Surrogate-model predictions

the interface between Ba (110) and rock salt-structured LiCl (110) was studied in estimated r²SCAN+rVV10 (remark: this method failed a lab check: a work of adhesion's change between two substrates), where its work of separation equals 0.5 J/m².
Within estimated r²SCAN+rVV10, the interface between Re (0001) and W5Si3-structured W₅Si₃ (101) (remark: this method has passed no lab check, and failed one on pairs that react) is found to have a work of separation of 5 J/m².
Within estimated r²SCAN+rVV10, SrHg (110) on a Co₂AlSi₂ (0001) substrate is found to have a work of separation of 2 J/m².
CsPbCl₃ (100) on an InGaAs₂ (100) [zincblende (110)] substrate was studied in estimated r²SCAN+rVV10, where its work of separation equals 0.5 J/m².